Rough figures, taken from calculations and perturbed at random.

As for the Si-on-Si<sub>0.75</sub>Ge<sub>0.25</sub>(001) heterojunction with Zn incorporated on an interfacial Ge or Si lattice site (1.66×10¹⁴/cm²) (remark: the alloy is an ordered stand-in), the interfacial segregation energy (Si bulk reference) with approximate DFT (r2SCAN) comes out at -0.27 eV.
For the interfacial segregation energy (Si bulk reference) of nitrogen occupying Ge or Si lattice sites at the interface of Si<sub>0.75</sub>Ge<sub>0.25</sub> on (001)-oriented silicon (1.69×10¹⁴/cm²) (remark: another sort of site lies lower; the alloy is an ordered stand-in; a nearly equal site gives another shift), approximate DFT (r2SCAN) yields about -0.17 eV.
The segregation energy from bulk In<sub>0.5</sub>Al<sub>0.5</sub>As obtained with approximate DFT (r2SCAN) for the In<sub>0.5</sub>Al<sub>0.5</sub>As/In<sub>0.5</sub>Ga<sub>0.5</sub>As(001) heterojunction with an interfacial Se_As defect (1.44×10¹⁴/cm²) is about -0.12 eV.
Checked the approximate DFT (r2SCAN) interfacial segregation energy (Si bulk reference) for Zn in place of Si at the interface of GaP on Si(001) (0.84×10¹⁴ per cm²) and got about -1.4 eV.
